{"compound": "Sr2InH7", "space_group": "Pca21", "method": "ML-r2SCAN", "remark": "without LO-TO splitting", "top zone-centre optical mode [cm⁻¹]": 1555}
{"compound": "NiGaAs", "space_group": "C2", "method": "ML-r2SCAN", "remark": "without LO-TO splitting", "top zone-centre optical mode [cm⁻¹]": 276}
{"compound": "Y2O2Te", "space_group": "P63/mmc", "method": "ML-r2SCAN", "remark": "without LO-TO splitting", "top zone-centre optical mode [cm⁻¹]": 500}
{"compound": "Ge3Te2Se2", "space_group": "P2/m", "method": "ML-r2SCAN+rVV10", "remark": "without LO-TO splitting", "top zone-centre optical mode [cm⁻¹]": 225}
{"compound": "Li5Nb2As3O14", "space_group": "P1", "method": "ML-r2SCANh", "remark": "without LO-TO splitting", "top zone-centre optical mode [cm⁻¹]": 955}
{"compound": "FrGdIn2S7", "space_group": "P2/m", "method": "ML-r2SCAN+rVV10", "remark": "without LO-TO splitting", "top zone-centre optical mode [cm⁻¹]": 504}
{"compound": "Hf7As4IrO8", "space_group": "P1", "method": "ML-r2SCAN", "remark": "without LO-TO splitting", "top zone-centre optical mode [cm⁻¹]": 644}
{"compound": "LaSiP3", "space_group": "Pna21", "method": "ML-r2SCAN", "remark": "without LO-TO splitting", "top zone-centre optical mode [cm⁻¹]": 517}
{"compound": "Os2Al2O7", "space_group": "P-1", "method": "ML-r2SCAN", "remark": "without LO-TO splitting", "top zone-centre optical mode [cm⁻¹]": 832}
{"compound": "TiPt3", "space_group": "P63/mmc", "method": "ML-r2SCAN", "remark": "without LO-TO splitting", "top zone-centre optical mode [cm⁻¹]": 226}
{"compound": "LiC2O2", "space_group": "C2/m", "method": "ML-r2SCAN", "remark": "without LO-TO splitting", "top zone-centre optical mode [cm⁻¹]": 1946}
{"compound": "Ba2ZnAs2", "space_group": "Ibam", "method": "ML-r2SCAN+rVV10", "remark": "without LO-TO splitting", "top zone-centre optical mode [cm⁻¹]": 199}
{"compound": "RhP3O9", "space_group": "Cc", "method": "ML-r2SCAN", "remark": "without LO-TO splitting", "top zone-centre optical mode [cm⁻¹]": 1290}
{"compound": "GaAsTe", "space_group": "Pnma", "method": "ML-r2SCAN+rVV10", "remark": "without LO-TO splitting", "top zone-centre optical mode [cm⁻¹]": 279}
{"compound": "CaGe2O5", "space_group": "C2/c", "method": "ML-r2SCANh", "remark": "without LO-TO splitting", "top zone-centre optical mode [cm⁻¹]": 880}
{"compound": "BaYAlSe4", "space_group": "P2/m", "method": "ML-r2SCAN+rVV10", "remark": "without LO-TO splitting", "top zone-centre optical mode [cm⁻¹]": 404}
{"compound": "BaTi(BO3)2", "space_group": "R-3", "method": "ML-r2SCAN", "remark": "without LO-TO splitting", "top zone-centre optical mode [cm⁻¹]": 1255}
{"compound": "YKSeS", "space_group": "P2/m", "method": "ML-r2SCAN", "remark": "without LO-TO splitting", "top zone-centre optical mode [cm⁻¹]": 260}
{"compound": "ZnCoCl4", "space_group": "C2221", "method": "ML-r2SCAN+U+rVV10", "remark": "without LO-TO splitting", "top zone-centre optical mode [cm⁻¹]": 338}
{"compound": "Sr3CuSi6S19", "space_group": "Pmn21", "method": "ML-r2SCAN+rVV10", "remark": "without LO-TO splitting", "top zone-centre optical mode [cm⁻¹]": 625}
{"compound": "B3Te2", "space_group": "P21/m", "method": "ML-r2SCAN", "remark": "without LO-TO splitting", "top zone-centre optical mode [cm⁻¹]": 1086}
{"compound": "Sr3Ga4O9", "space_group": "R32", "method": "ML-r2SCAN", "remark": "without LO-TO splitting", "top zone-centre optical mode [cm⁻¹]": 794}
{"compound": "Sr6Co5O15", "space_group": "C2", "method": "ML-r2SCAN+U", "remark": "without LO-TO splitting", "top zone-centre optical mode [cm⁻¹]": 689}
{"compound": "ThSn2O6", "space_group": "P21/c", "method": "ML-r2SCAN", "remark": "without LO-TO splitting", "top zone-centre optical mode [cm⁻¹]": 729}
{"compound": "Ca5SrSe6", "space_group": "Aem2", "method": "ML-r2SCANh", "remark": "without LO-TO splitting", "top zone-centre optical mode [cm⁻¹]": 233}
{"compound": "MgO2", "space_group": "Pa-3", "method": "ML-r2SCANh", "remark": "without LO-TO splitting", "top zone-centre optical mode [cm⁻¹]": 898}
{"compound": "K2U3Mn2SbO14", "space_group": "R-3c", "method": "ML-r2SCAN+U", "remark": "without LO-TO splitting", "top zone-centre optical mode [cm⁻¹]": 781}
{"compound": "Ba2CrSnO6", "space_group": "I4/mmm", "method": "ML-r2SCAN+U", "remark": "without LO-TO splitting", "top zone-centre optical mode [cm⁻¹]": 740}
{"compound": "Rb2Li14Pb3O14", "space_group": "Immm", "method": "ML-r2SCAN", "remark": "without LO-TO splitting", "top zone-centre optical mode [cm⁻¹]": 664}
{"compound": "FeSbO4", "space_group": "P21/c", "method": "ML-r2SCAN+U", "remark": "without LO-TO splitting", "top zone-centre optical mode [cm⁻¹]": 783}
{"compound": "K2CeI4Cl2", "space_group": "C2/m", "method": "ML-r2SCAN+rVV10", "remark": "without LO-TO splitting", "top zone-centre optical mode [cm⁻¹]": 259}
{"compound": "RbLi2Sb", "space_group": "Pmmn", "method": "ML-r2SCAN+rVV10", "remark": "without LO-TO splitting", "top zone-centre optical mode [cm⁻¹]": 422}